These calculated values have been blurred a little, so none is exact.

Modelling Va_Nb-mediated Mg_Nb diffusion in bcc Nb (Im-3m, No. 229) with approximate r2SCAN, one finds that the E_form(vacancy) is 3.14 eV.
The approximate r2SCAN number for the E_form(vacancy) of Va_Ni-mediated Al_Ni diffusion in fcc Ni (Fm-3m, No. 225) is about 1.37 eV.
The predicted E_form(vacancy) for Ru migration by the vacancy mechanism in Mo (Im-3m, bcc, on Mo's site, paired with a vacancy of Mo), using approximate r2SCAN, is 3.0 eV.
For Va_Ag-mediated Mo_Ag diffusion in fcc Ag (Fm-3m, No. 225), we find the approximate r2SCAN E_form(vacancy) to be about 0.60 eV.
The approximate r2SCAN number for the E_form(vacancy) of Va_Au-mediated Zn_Au diffusion in fcc Au (Fm-3m, No. 225) is about 0.28 eV.
For the E_form(vacancy) for Va_Cu-mediated Ge_Cu diffusion in fcc Cu (Fm-3m, No. 225), the approximate r2SCAN value is about 1.46 eV.
In the case of Va_Au-mediated Zn_Au diffusion in fcc Au (Fm-3m, No. 225), the E_form(vacancy) from approximate r2SCAN is about 1.1 eV.
The approximate r2SCAN prediction for the E_form(vacancy) of Va_Pt-mediated Ge_Pt diffusion in fcc Pt (Fm-3m, No. 225) is about 0.7 eV.
At the approximate r2SCAN level, the E_form(vacancy) for Ag migration by the vacancy mechanism in Ta (Im-3m, bcc, on Ta's site, paired with a vacancy of Ta) is about 3.0 eV.
For the E_form(vacancy) for Ge migration by the vacancy mechanism in Ru (P63/mmc, hcp, on Ru's site, paired with a vacancy of Ru), the approximate r2SCAN value is about 2.98 eV.
For reference, the approximate r2SCAN E_form(vacancy) for Va_Ru-mediated Mo_Ru diffusion in hcp Ru (P63/mmc, No. 194) is about 3.07 eV.
Entry for Cr migration by the vacancy mechanism in Ag (Fm-3m, fcc, on Ag's site, paired with a vacancy of Ag): approximate r2SCAN E_form(vacancy) = 0.67 eV.
The approximate r2SCAN result for the E_form(vacancy) of Mo migration by the vacancy mechanism in Al (Fm-3m, fcc, on Al's site, paired with a vacancy of Al) is about 0.94 eV.
For the E_form(vacancy) for Va_Ni-mediated W_Ni diffusion in fcc Ni (Fm-3m, No. 225), the approximate r2SCAN value is about 1.65 eV.
Based on approximate r2SCAN, the E_form(vacancy) for Va_Rh-mediated Zr_Rh diffusion in fcc Rh (Fm-3m, No. 225) is estimated at about 1.8 eV.
For the E_form(vacancy) of Ga migration by the vacancy mechanism in Ag (Fm-3m, fcc, on Ag's site, paired with a vacancy of Ag), approximate r2SCAN yields about 0.9 eV.
Going by approximate r2SCAN, the E_form(vacancy) for Mg migration by the vacancy mechanism in Ru (P63/mmc, hcp, on Ru's site, paired with a vacancy of Ru) should be 3.29 eV.
